ML estimates for materials that may not exist (not simulated directly)

ML-r2SCAN with HSE06's shift run on amorphous W68Ba17Mg15 oxide (remark: a learned potential made the glass; this method failed a lab check) finished: estimated optical band gap (Tauc) = 4.38 eV
ML-r2SCAN with HSE06's shift run on amorphous SiO2-TiO2-MgO (molar ratio 48:33:19) (remark: a learned potential made the glass; this method failed a lab check) finished: estimated optical band gap (Tauc) = 4.51 eV
ML-r2SCAN with HSE06's shift run on amorphous Al0.52Y0.34Sr0.14O1.04N0.26 (remark: a learned potential made the glass; this method failed a lab check) finished: estimated optical band gap (Tauc) = 4.21 eV
ML-r2SCAN with HSE06's shift run on amorphous HfO2-MgO (molar ratio 54:46) (remark: a learned potential made the glass; this method failed a lab check) finished: estimated optical band gap (Tauc) = 5.57 eV
ML-r2SCAN with HSE06's shift run on amorphous Si0.86P0.14O1.89N0.12 (remark: a learned potential made the glass; this method failed a lab check) finished: estimated optical band gap (Tauc) = 7.07 eV
ML-r2SCAN with HSE06's shift run on amorphous Al67Co33 oxide (remark: a learned potential made the glass; this method failed a lab check) finished: estimated optical band gap (Tauc) = 4.15 eV
ML-r2SCAN with HSE06's shift run on amorphous Se66Zn20Ga14 (remark: a learned potential made the glass; this method failed a lab check) finished: estimated optical band gap (Tauc) = 1.58 eV
ML-r2SCAN with HSE06's shift run on amorphous HfO2-TiO2-Y2O3 (molar ratio 48.6:40.9:10.5) (remark: a learned potential made the glass; this method failed a lab check) finished: estimated optical band gap (Tauc) = 4.34 eV
ML-r2SCAN with HSE06's shift run on amorphous Sc40B31S29 oxynitride with 33% N (remark: a learned potential made the glass; this method failed a lab check) finished: estimated optical band gap (Tauc) = 4.06 eV
ML-r2SCAN with HSE06's shift run on amorphous HfO2-La2O3-TiO2-Al2O3 (molar ratio 44.6:18.5:28:8.9) (remark: a learned potential made the glass; this method failed a lab check) finished: estimated optical band gap (Tauc) = 4.55 eV
ML-r2SCAN with HSE06's shift run on amorphous La51Hf36Co13 oxide (remark: a learned potential made the glass; this method failed a lab check) finished: estimated optical band gap (Tauc) = 4.52 eV
ML-r2SCAN with HSE06's shift run on amorphous Zr65La35 oxynitride with 50% N (remark: a learned potential made the glass; this method failed a lab check) finished: estimated optical band gap (Tauc) = 2.98 eV